Machine-learning estimates, not calculations

Formula & Symmetry & System & Functional & Result \\
\hline
4H-silicon carbide & P6$_{3}$mc, hexagonal & pair made of a vanadium atom occupying a C lattice site and a F atom occupying a C lattice site & ML-predicted hybrid DFT (HSE06) & E$_{bind}$ (F$_\text{C}^{+1}$ + vanadium$_\text{C}^{+1}$ → (F$_\text{C}$-vanadium$_\text{C}$)$^{+2}$, positive if bound) 0.93 eV \\
diamond cubic Si & Fd-3m & Bi on Si's site next to interstitial Na & ML-hybrid DFT (HSE06) & E$_{bind}$ (E$_{F}$ at the VBM, positive if bound) -0.34 eV \\